Machine-learning estimates for materials that may not exist (not calculations)

BaAl3Ge (P4/mmm, No. 123), Al–Ge exchange defect, charge: 0; ML-r2SCAN meta-GGA; energy to exchange two nearby atoms 0.29 eV
La3YO6 (Ia-3, No. 206), La–Y exchange defect, charge: 0; ML-r2SCAN meta-GGA; energy to exchange two nearby atoms -0.19 eV
Zn4BeO5 (R-3m), Be and Zn on each other's sites, charge: 0; ML-r2SCAN meta-GGA; energy to exchange two nearby atoms -0.12 eV
GaSb (F-43m, No. 216), Ga–Sb exchange defect, charge: 0; ML-r2SCAN+rVV10; energy to exchange two nearby atoms 1.37 eV
Mg5VO6 (R-3m, No. 166), vanadium–magnesium anti-site defect pair, charge: 0; ML-r2SCAN meta-GGA; energy to exchange two nearby atoms 1.29 eV
HGeTaO5 (C2/c, No. 15), Ge–Ta exchange defect, charge: 0; ML-r2SCAN meta-GGA; energy to exchange two nearby atoms 1.31 eV
Ba2GeO4 (Pnma, No. 62), Ba–Ge exchange defect, charge: 0; ML-r2SCAN meta-GGA; energy to exchange two nearby atoms 6.79 eV
Hf34Sc4Si21C6 (R3, No. 146), Si–Hf exchange defect, charge: 0; ML-r2SCAN meta-GGA; energy to exchange two nearby atoms 3.23 eV
Hf3IrZn2 (P-3m1), Hf and Ir on each other's sites, charge: 0; ML-r2SCAN meta-GGA; energy to exchange two nearby atoms 1.97 eV
Cr4B3 (Cm, No. 8), B–Cr exchange defect, charge: 0; ML-r2SCAN meta-GGA; energy to exchange two nearby atoms 4.40 eV
Ag3AsS4 (Pmn2_1, No. 31), As–S exchange defect, charge: 0; ML-r2SCAN meta-GGA; energy to exchange two nearby atoms 2.57 eV
CrI2·2H2O (C2/m, No. 12), I–Cr exchange defect, charge: 0; ML-r2SCAN+U; energy to exchange two nearby atoms 4.34 eV
YZnSn (P6_3/mmc, No. 194), Sn–Zn exchange defect, charge: 0; ML-r2SCAN meta-GGA; energy to exchange two nearby atoms 1.33 eV
CrGe4 (Pmma, No. 51), Cr–Ge exchange defect, charge: 0; ML-r2SCAN meta-GGA; energy to exchange two nearby atoms 2.23 eV
TiAg2In (Fm-3m, No. 225), Ag–In exchange defect, charge: 0; ML-r2SCAN meta-GGA; energy to exchange two nearby atoms 0.66 eV
Cu4ZrP8 (I41/a), Cu and Zr on each other's sites, charge: 0; ML-r2SCAN meta-GGA; energy to exchange two nearby atoms 2.62 eV
Tc3Ge (Pm-3n), Tc and Ge on each other's sites, charge: 0; ML-r2SCAN meta-GGA; energy to exchange two nearby atoms 1.02 eV
double perovskite Ca2MnWO6, Ca–Mn exchange defect, charge: 0; ML-r2SCAN+U; energy to exchange two nearby atoms 0.60 eV
Zr3Cu4Si4 (Immm, No. 71), Cu–Si exchange defect, charge: 0; ML-r2SCAN meta-GGA; energy to exchange two nearby atoms 1.18 eV
Sc3SN (Pm-3m, No. 221), S–Sc exchange defect, charge: 0; ML-r2SCAN meta-GGA; energy to exchange two nearby atoms 4.99 eV
NaCa4B3N6 (Im-3m, No. 229), Ca–N exchange defect, charge: 0; ML-r2SCAN meta-GGA; energy to exchange two nearby atoms 8.36 eV
CrCuAl2 (Cmcm), Al and Cr on each other's sites, charge: 0; ML-r2SCAN meta-GGA; energy to exchange two nearby atoms 0.73 eV
TaB2 (R-3m, No. 166), B–Ta exchange defect, charge: 0; ML-r2SCAN meta-GGA; energy to exchange two nearby atoms 9.11 eV
BeAlZn8InTe3Se9 (P1, No. 1), Al–Te exchange defect, charge: 0; ML-r2SCAN+rVV10; energy to exchange two nearby atoms 5.02 eV